crystal	space group	theory	arithmetic mean of the phonon frequencies [1/cm]
ScAuAl	P6₃mc	ML-DFT (r2SCAN)	176
BaY₂O₄	P2/m	ML-DFT (r2SCAN)	274
LaAu₃	R3̄m	ML-DFT (r2SCAN)	79
Ca₃PF₃	Pm3̄m	ML-DFT (r2SCAN)	223
K6SiNiPbO8	P-1	ML-DFT (r2SCAN)	285
GeTcO₄	Cmmm	ML-DFT (r2SCAN)	420
KY₂LiS₄	Cmcm	ML-r²SCAN+rVV10	208
Hf2Fe5	P-3	ML-DFT (r2SCAN)	184
V₅Si₄	P4₁2₁2	ML-DFT (r2SCAN)	287
BiGaSe3	P21/m	ML-DFT (r2SCAN)	126
Mg3ScCd2CuS7	P21/m	ML-DFT (r2SCAN)	200
CuAl₃Sb₂Te₂	Cc	ML-r²SCAN+rVV10	177